Formula	Space group	Theory	Predicted energy gap including spin-orbit interaction [eV]
rhombohedral Ni2SnO(BO3)2	R32	ML-DFT-r2SCAN	2.2
BaAs2O6	P63mc	ML-r2SCAN+U	3.9
rhombohedral cesium potassium plutonium oxide (Cs2KPu3O12)	R-3m	ML-r2SCAN+U	1.3
triclinic intermetallic ZrTa5Os2	P1	ML-DFT-r2SCAN	0.0
Cs3HgZn2F9	P-3m1	ML-DFT-HSE06	4.1
rhombohedral sodium silver indium chloride (NaAg2InCl6)	R3	ML-DFT-HSE06	3.4
monoclinic thallium scandium cadmium sulfide (TlScCdS4)	P2_1	ML-DFT-HSE06	1.8
orthorhombic intermetallic AlMg2AuIn4	Pmm2	ML-DFT-r2SCAN	0.0
monoclinic intermetallic Zr2Pt2InBi	C2	ML-DFT-HSE06	1.0
tetragonal La6Ta2Zn9Co4Ge12Au3	P-4m2	ML-DFT-r2SCAN	0.0
monoclinic Li2CaAt4	C2/m	ML-DFT-HSE06	2.8
monoclinic copper bismuth tin telluride (Cu3Bi2SnTe6)	C2/m	ML-r2SCAN+rVV10	0.0